Properties predicted by machine learning for known or invented materials

Within ML-r²SCAN, the Al(Zr) alloy at 700 K is found to have an intergranular segregation free energy of -0.43 eV.

Within ML-r²SCAN, Al₄CuLa₃ (space group Cm, monoclinic) is found to have an incompressibility of 58 GPa.

Within ML-r²SCAN+U+rVV10 on a learned potential's paths, bromine diffusion via vacancies in Br₉Cs₃Mn₂Ni (space group R3̄m, rhombohedral) (ion charge: -1, path: the easiest) is found to have a migration energy barrier of 0.66 eV.

Within ML-RPBE, the (112̄0) surface of Cu₂Pt₈Rh₃Ta₂ (space group R3m, rhombohedral) is found to have a DFT (RPBE) adsorption energy for H* of -0.50 eV.

Within ML-r²SCAN with HSE06's shift, amorphous Zr43Si36Ti21 oxide (remark: a learned potential made the glass; this method failed a lab check) is found to have an estimated optical band gap (Tauc) of 4.51 eV.

Within ML-r²SCAN, CaNiMo metallic glass (atomic ratio Ca:Ni:Mo = 53:26:21) (remark: a learned potential made the glass) is found to have a volumetric mass density of 3.37 g/cm³.

the trigonal Pr₂O₂S(0001)/cubic CsAu(110) heterojunction was studied in ML-r²SCAN+rVV10 with HSE06 band edges (remark: 4f levels left out), where its valence-band offset (Pr₂O₂S minus CsAu) equals -1.47 eV.

Within ML-r²SCAN, CaCu₂Ga (space group R3̄m, rhombohedral) is found to have a plasma energy ħω_p of 6.43 eV.

CoF₅K (space group C2, monoclinic) was studied in ML-r²SCAN, where its estimated energy gap equals 1.02 eV.

SnW metallic glass (atomic ratio Sn:W = 66:34) was studied in ML-r²SCAN with HSE06's shift (remark: a learned potential made the glass; this method failed a lab check), where its estimated optical band gap (Tauc) equals 1.57 eV.

Within ML-r²SCAN, Pd3Y on amorphous Al2O3 (remark: a learned potential made the glass) is found to have an unrelaxed work of separation of 1.91 J/m^2.

Within ML-r²SCAN, a-Ge–Ta–O–N (32.9 at.% Ge, 2.9 at.% Ta, 46.9 at.% O and 17.3 at.% N) (remark: a learned potential made the glass) is found to have an estimated gap with tail states of 2.55 eV.

Within ML-HSE06, an yttrium vacancy defect in K₂PaSe₆Y₂ (space group C2/m, monoclinic) (remark: further charges may be stable) is found to have a trap level Et − Ev (0/1-) of 0.78 eV.

BiLu₅O₂₁PtSn₅ (space group P3̄m1, trigonal) was studied in ML-r²SCAN, where its incompressibility equals 195 GPa.

largely disordered Os3Lu on amorphous Al2O3 with 7 O/nm² between them was studied in ML-r²SCAN (remark: a learned potential made the glass; this method failed a lab check), where its Φm,eff equals 4.40 eV.

The Ni_Zr + Zr_Ni antisite pair in Ni₃Pt₃Zr₂ (space group Pmmm, orthorhombic) (charge: 0) was studied in ML-r²SCAN, where its swap energy ΔE_swap for two nearby atoms equals 2.37 eV.